Compound & Functional & Remark & Valence offset (film less substrate) [eV] \\
\hline
I-42d CuGaS2(101) on F-43m ScPtSb(110) & ML-r²SCAN+rVV10 with HSE06 band edges & - & -1.33 \\
P-4m2 AlInAs2(100) [zincblende (110)] on R3m MoS2(0001) & ML-r²SCAN+rVV10 with HSE06 band edges & - & 0.33 \\
NaF(100) (Fm-3m)/BaMg2Sb2(10-11) (P-3m1) junction & ML-r²SCAN+rVV10 with HSE06 band edges & - & -6.08 \\
P21/m V2O5(001) on I41/amd TaBO4(100), fit 2 & ML-r²SCAN+rVV10 with HSE06 band edges & - & -1.49 \\
CsPbF3(110) (Pm-3m)/CaGeN2(110) (I-42d) junction & ML-r²SCAN+rVV10 with HSE06 band edges & - & 0.01 \\
Fd-3m Si(100) on Pa-3 RuTe2(110), fit 2 & ML-r²SCAN+rVV10 with HSE06 band edges & - & 0.65 \\
AlInP2(112) (P-4m2) [zincblende (110)]/MgS(100) (Fm-3m) junction & ML-r²SCAN+rVV10 with HSE06 band edges & - & 1.28 \\
AlP(111)A (F-43m)/BaZnOS(110) (Cmcm) junction & ML-r²SCAN+rVV10 with HSE06 band edges & - & 0.31 \\
P4/nmm PrSF(001) on P63/mmc InGaO3(11-20) & ML-r²SCAN+rVV10 with HSE06 band edges & 4f levels left out & 1.13 \\
YNiSb(110) (F-43m)/HfS2(0001) (P-3m1) junction & ML-r²SCAN+rVV10 with HSE06 band edges & - & 1.46 \\
GdTaO4(11-1) (P2/c)/TiS2(0001) (P-3m1) junction & ML-r²SCAN+rVV10 with HSE06 band edges & 4f levels left out & -1.69 \\
BaSiO3(001) (P212121)/Y2MoO6(100) (C2/c) junction & ML-r²SCAN+rVV10 with HSE06 band edges & - & -0.93 \\